strontium indium nitride (Sr₃In₂N₄) [No. 15], at 300 K by ML-r2SCAN meta-GGA → phonon frequency below which 90% of the heat is carried 152 cm⁻¹
SrPdMoO5 [P-1], at 300 K by ML-r2SCAN meta-GGA → phonon frequency below which 90% of the heat is carried 196 cm⁻¹